Surrogate-model predictions

{"formula": "tetragonal NbPd₃(112) deposited on tetragonal Nb₅Te₄(110)", "xc": "ML-r2SCAN+rVV10", "work of separation W_sep [J m-2]": 2.01}
{"formula": "tetragonal SrGa₄(112) deposited on CsCl-type YbIn(110)", "xc": "ML-r2SCAN+rVV10", "work of separation W_sep [J m-2]": 1.57}
{"formula": "Pt(001)/Ti-terminated Ti₂AlC(0001) (211 MAX structure) interface", "xc": "ML-r2SCAN+rVV10", "remark": "this method has passed no lab check, and failed one on pairs that react", "work of separation W_sep [J m-2]": 6.88}
{"formula": "hexagonal Hf₅Si₃(0001) deposited on cubic Ge(111)", "xc": "ML-r2SCAN+rVV10", "remark": "this method failed a lab check: work of separation", "work of separation W_sep [J m-2]": 2.91}